Estimates from a network trained on simulations for known or invented materials (not calculations)

Y$_{7}$In$_{7}$Si$_{9}$B$_{14}$Rh$_{14}$ (I4/mmm) by ML-r2SCAN → E$_{ZPE}$ 52 meV per atom
LiSrF$_{6}$ (P$\bar{1}$) by ML-r2SCAN → E$_{ZPE}$ 45 meV per atom
Mn$_{2}$NiRhSe$_{4}$ (F$\bar{4}$3m) by ML-r2SCAN → E$_{ZPE}$ 29 meV per atom
Tl$_{4}$O(CO$_{3}$) (P2$_{1}$) by ML-r2SCAN+rVV10 → E$_{ZPE}$ 57 meV per atom